At the ML-r2SCAN+rVV10 level, the (201) Cs3CeHo2Te6 surface (C2/m) (remark: 4f levels left out) shows an ionization energy of 2.84 eV.

According to ML-RPBE, the (110) Ti2PtO6 surface (Cmmm) has a RPBE adsorption energy of O of 3.02 eV.

According to ML-r2SCAN, Ho6Ir5 (Immm) has a free-carrier plasma frequency of 3.79 eV.

At the ML-r2SCAN+rVV10 with HSE06 band edges level, ML HfSe2 on a Ni(100) electrode (remark: this method failed a lab check) shows a Schottky barrier Φ_n of 0.25 eV.